Surrogate-model predictions

cubic Ta₃Al₂C(100) on cubic ScNi₂(100) | surrogate r2SCAN+rVV10 | work of separation W_sep 4.44 J/m^2
cubic Ag(111) on cubic Rb₂TeCl₆(110) | surrogate r2SCAN+rVV10 (remark: this method failed a lab check: work of separation) | work of separation W_sep 0.32 J/m^2
cubic AlSb(110) on tetragonal KN₃(001) | surrogate r2SCAN+rVV10 | work of separation W_sep 0.42 J/m^2
hexagonal Hf(101̄1) on hexagonal NbN(101̄0) | surrogate r2SCAN+rVV10 | work of separation W_sep 4.22 J/m^2
trigonal Sb₂Te(0001) on cubic Nb₃Sn(100) | surrogate r2SCAN+rVV10 | work of separation W_sep 2.2 J/m^2
R-3c FeBO3(10-11) on Pnma SrCaSi(100) | surrogate r2SCAN+rVV10 | work of separation W_sep 2.15 J/m^2
tetragonal NdOBr(001) on tetragonal Bi₂O₂Se(112) | surrogate r2SCAN+rVV10 | work of separation W_sep 0.26 J/m^2
P6/mmm BaAg5(10-10) on R3c LiNbO3(11-20) | surrogate r2SCAN+rVV10 (remark: this method failed a lab check: work of separation) | work of separation W_sep 1.08 J/m^2